Estimated by a model fitted to DFT

estimated r2SCAN+rVV10 run on tetragonal zinc thiogallate (100) on top of rhombohedral zinc hexafluorostannate (01-12) finished: work of separation W_sep = 0.3 J m-2
estimated r2SCAN+rVV10 run on orthorhombic barium cerate (001) on top of cubic lead selenide (100) finished: work of separation W_sep = 0.7 J m-2
estimated r2SCAN+rVV10 run on CuZn(110) on TiO2(101) (rutile structure) (remark: this method failed a lab check: a work of adhesion's change between two substrates) finished: work of separation W_sep = 0.9 J m-2
estimated r2SCAN+rVV10 run on orthorhombic copper diselenide (010) on top of tetragonal SmSF(001) (remark: this method failed a lab check: work of separation) finished: work of separation W_sep = 0.4 J m-2